# Surrogate-model predictions (not simulated directly)

Q: What does ML-r²SCAN give for HfAg3 (Pm-3m)?
A: The E_f is 0.10 eV atom⁻¹.

Q: What does ML-HSE06+SOC give for the Hg0.5Zn0.5S0.0625Se0.4375Te0.5/In0.25Al0.75As heterojunction, coherently strained to (001)-oriented InAs (remark: this method failed a lab check)?
A: The E_c(In0.25Al0.75As) - E_c(Hg0.5Zn0.5S0.0625Se0.4375Te0.5) is 0.77 eV.

Task: estimate the ML-HSE result for C12H22F3OP (Cc).
Answer: estimated E_g 5.94 eV

Task: estimate the ML-r2SCAN+rVV10 result for Pnma Co2Si(001) on P-3m1 BaMg2Sb2(0001) (remark: this method failed a lab check).
Answer: ideal work of separation (W_sep) 1.79 J m⁻²

Task: estimate the ML-r²SCAN result for the KAmW4O12 (110) surface (P4/mmm).
Answer: work function 3.71 eV

Task: estimate the ML-r2SCAN+U result for CaV5O7 (R3).
Answer: shear modulus 82 GPa

Task: estimate the ML-r2SCAN with HSE06 band edges result for La on Ca's site in CaV2O6 (C2/m) (remark: further charges may be stable).
Answer: (0/+) CTL above the VBM 3.51 eV

Task: estimate the ML-r²SCAN result for La2NdNi3Ge9 (Cmmm).
Answer: bulk modulus B_0 100 GPa

Task: estimate the ML-r2SCAN+rVV10 result for ZnIn2SnP4 (I-4).
Answer: bulk modulus B_0 72 GPa

Q: What does ML-GGA-PBEsol give for Ac3Bi2Te (Immm)?
A: The shear modulus is 26.7 GPa.

Task: estimate the ML-r²SCAN result for amorphous SiO2/HfO2 with an oxide layer of 75% Ra and 25% Ti (remark: a learned potential made the glass; this method failed a lab check; the HfO2 is largely crystalline).
Answer: change in threshold voltage -0.930 V

Q: What does ML-HSE06+SOC give for GaN/In0.125Al0.4375Ga0.4375N on Al0.3125Ga0.6875N(0001) (remark: this method failed a lab check)?
A: The E_v(GaN) - E_v(In0.125Al0.4375Ga0.4375N) is 0.14 eV.

Q: What does ML-HSE give for GeO(SeO3) (Pnma)?
A: The estimated E_g is 4.72 eV.

Task: estimate the ML-HSE06+SOC result for the In0.1875Al0.5625Ga0.25As/MgS0.25Se0.75 heterojunction, coherently strained to (001)-oriented GaAs0.375P0.625 (remark: this method failed a lab check).
Answer: E_c(MgS0.25Se0.75) - E_c(In0.1875Al0.5625Ga0.25As) -0.02 eV

Task: estimate the ML-r2SCAN+rVV10 result for amorphous Sn60S34Zn6 oxide (remark: a learned potential made the glass).
Answer: elastic modulus 76 GPa

Task: estimate the ML-HSE result for the AlGeVO5 (101) surface (Pnma) (from the bulk band edges).
Answer: valence band maximum below the vacuum level 6.70 eV